ML-r2SCAN+rVV10 gives hexagonal WS2 (0001) on cubic CaO (100) (remark: this method failed a lab check) a work of separation of 0.41 J m-2.
ML-r2SCAN+rVV10 gives cubic LiCl (100) on rhombohedral NaLuS2 (0001) (remark: this method failed a lab check) a work of separation of 0.30 J m-2.
ML-r2SCAN+rVV10 predicts that Pbam PbZrO3(100) on P63/mmc WSe2(0001) (remark: this method failed a lab check) has a work of separation of 0.28 J m-2.
ML-r2SCAN+rVV10 predicts that hexagonal Zn (0001) on cubic Cu3Au (100) (remark: this method failed a lab check) has a work of separation of 2.63 J m-2.